Machine-learning estimates, not calculations

* P63/mmc Ti2AlN(0001) on Pbcn W2C(111): ML-estimated r2SCAN+rVV10 work of separation 4.8 J/m²
* P63/mcm Hf5Ge3(10-11) on a Fm-3m Au(110) substrate: ML-estimated r2SCAN+rVV10 work of separation 3.7 J/m²
* Fm-3m HgPo(100) on a Fd-3m YPt2(100) substrate: ML-estimated r2SCAN+rVV10 work of separation 2.2 J/m²
* P63/mmc MoSe2(0001) on a Fm-3m PbS(111) substrate: ML-estimated r2SCAN+rVV10 work of separation 0.3 J/m²
* Fm-3m Al(100) on a Pnma BaH2(001) substrate: ML-estimated r2SCAN+rVV10 (remark: this method failed a lab check: work of separation) work of separation 0.6 J/m²
* I41md TaP(001) on a Cmcm YSi(010) substrate: ML-estimated r2SCAN+rVV10 work of separation 2.8 J/m²
* P21212 Pd7Se4(010) on an Ama2 Sr2SnS4(100) substrate: ML-estimated r2SCAN+rVV10 (remark: this method failed a lab check: work of separation) work of separation 1 J/m²
* Fm-3m LaS(100) on an I41/amd TiO2(112) substrate: ML-estimated r2SCAN+rVV10 (remark: this method failed a lab check: work of separation) work of separation 1.4 J/m²
* Zr(0001)/Mo-terminated rhombohedral MoB2-type MoB2(0001) interface: ML-estimated r2SCAN+rVV10 (remark: this method has passed no lab check, and failed one on pairs that react) work of separation 4.1 J/m²
* Fm-3m ThN(100) on a Pnma SrNbO3(101) substrate: ML-estimated r2SCAN+rVV10 work of separation 2.3 J/m²
* Pm-3m MgPd(110) on a Pa-3 PtAs2(110) substrate: ML-estimated r2SCAN+rVV10 (remark: this method failed a lab check: work of separation) work of separation 2.2 J/m²
* Fdd2 Ba3P4(110) on a Pnnm FeAs2(101) substrate: ML-estimated r2SCAN+rVV10 work of separation 1.1 J/m²